Estimated by a model fitted to DFT

ML-predicted HSE06 predicts that the oxygen vacancy paired with interstitial lithium in wurtzite ZnO (P63mc) has a charge-neutral pair binding energy of 0.1 eV.
surrogate HSE06 predicts that the 1NN complex of a vacancy left by a missing O atom with a single Mn interstitial in baddeleyite-type HfO2 has a binding energy (attraction positive) for v_O(-1) + Mn_i(-1) → v_O–Mn_i(-2) of 1.04 eV.
surrogate HSE06 predicts that Sr on Mo's site next to W on Mo's site in 2H-MoS2 has a binding energy, neutral complex from neutral partners of 0.12 eV.
ML-estimated HSE06 gives the Mo_Al substitutional defect as a nearest neighbour of one La atom in place of a host Al atom in wurtzite AlN a pair binding energy (La_Al(0) + Mo_Al(-1) → La_Al–Mo_Al(-1)) of 0.42 eV.
ML-HSE06 gives Ga occupying one Al site adjacent to the Mo-on-Al substitution in θ-Al2O3 a binding energy for all-neutral constituents of -0.05 eV.
estimated HSE06 gives Y on the Ti sublattice paired with one Cr atom in an interstitial position at nearest-neighbour distance in anatase TiO2 a fixed-charge binding energy (q = +2) of 0.39 eV.
surrogate HSE06 gives a complex of a Mg_B substitution and a F interstitial in zinc-blende BAs a binding energy evaluated at the valence band's top of 1.19 eV.
ML-HSE06 predicts that Ta on In's site next to Ti on Ga's site in In0.5Ga0.5As, with In and Ga in alternate (001) planes (the real alloy is mostly random) has a binding energy (positive if they attract) (Ta_In(+1) + Ti_Ga(+1) → Ta_In–Ti_Ga(+2)) of -0.21 eV.
ML-HSE06 gives Ti substituting for Ga directly beside one Ba atom in place of a host Ga atom in zinc-blende GaAs a pair binding energy (Ba_Ga(-1) + Ti_Ga(+1) → Ba_Ga–Ti_Ga(0)) of 0.5 eV.
estimated HSE06 predicts that the nearest-neighbour pair of Sb occupying one Si site and an interstitial Fe atom in diamond cubic Si (Fd-3m) has a defect-pair binding energy for Sb_Si(+1) + Fe_i(+1) → Sb_Si–Fe_i(+2) of -0.4 eV.
estimated HSE06 predicts that a vacancy of O next to interstitial Co in bixbyite Y2O3 has a binding energy of the complex formed via v_O(0) + Co_i(0) → v_O–Co_i(0) of 0.67 eV.
ML-estimated HSE06 gives the Be_In-Hf_In complex in crystalline InGaZnO4, with Ga and Zn ordered in rows a pair binding energy for a Fermi level at the conduction band's bottom of 0.5 eV.
ML-HSE06 predicts that the Fe_Ge-Li_Ge pair in quartz-type GeO2 has a binding energy (positive if they attract) (Fe_Ge(-1) + Li_Ge(-3) → Fe_Ge–Li_Ge(-4)) of -1.75 eV.
surrogate HSE06 predicts that interstitial Cu with the B_Si substitutional defect as its nearest neighbour in α-quartz SiO2 has a binding energy (positive if they attract) (Fermi level at mid-gap) of 1.67 eV.
ML-estimated HSE06 gives Ca on Zr's site next to a vacancy of Zr in monoclinic ZrO2 a binding energy (positive if they attract) (Ca_Zr(-2) + v_Zr(-4) → Ca_Zr–v_Zr(-6)) of -1.05 eV.
ML-predicted HSE06 gives Te on C's site next to interstitial Cu in diamond (C) a binding energy with pair and constituents neutral of 1.8 eV.